Calculated results with some random noise added

## zinc-blende GaP [F-43m], S_P substitutional defect next to a vacancy left by a missing P atom
approximate HSE06 results
remark: the host may rearrange around S_P–v_P(0); S_P–v_P(-1) can rearrange into a lower defect; the host may rearrange around S_P–v_P(-1); S_P–v_P can rearrange into a lower defect
transition level for 0/-1 relative to the VBM: 0.96 eV

## silicon, Pt on Si's site next to Zn on Si's site
approximate HSE06 results
fixed-charge binding energy for Pt_Si(0) + Zn_Si(-1) → Pt_Si–Zn_Si(-1): 1.12 eV

## Hf0.5Zr0.5O2 in hafnia's polar orthorhombic form, with Hf and Zr in alternate (001) planes, Ta in place of one Hf atom beside a C atom occupying an O site
approximate HSE06 results
remark: the host may rearrange around C_O–Ta_Hf(+7); C_O–Ta_Hf(+7) may not be converged; the host may rearrange around C_O(+6); C_O(+6) may not be converged
binding energy for C_O(+6) + Ta_Hf(+1) → C_O–Ta_Hf(+7): -0.22 eV

## bulk 2H-WS2, one C atom in place of a host S atom and Ta occupying one W site side by side
approximate HSE06 results
binding energy (positive if they attract) (C_S(0) + Ta_W(-1) → C_S–Ta_W(-1)): -0.33 eV

## monoclinic HfO2, one Ta atom in place of a host Hf atom with one Al atom in place of a host Hf atom as its nearest neighbour
approximate HSE06 results
binding energy associated with Al_Hf(0) + Ta_Hf(+1) → Al_Hf–Ta_Hf(+1): 0.33 eV

## 4H-SiC [P63mc], first-neighbour pair formed by one Ga atom in place of a host Si atom and a vacant Si site
approximate HSE06 results
remark: Ga_Si–v_Si(+1) can rearrange into a lower defect; Ga_Si–v_Si(0) can rearrange into a lower defect; Ga_Si–v_Si can rearrange into a lower defect; at or just beyond a band edge in HSE06
E_C − ε(+1/0): 2.74 eV

## zinc-blende CdTe [F-43m], Na in place of one Cd atom beside Ga on the Cd site
approximate HSE06 results
binding energy in the neutral charge state: 1.5 eV

## bixbyite In2O3, C_O substitution
approximate HSE06 results
remark: at or just beyond a band edge in HSE06
charge transition level (+2/-1) below the conduction band minimum: -0.26 eV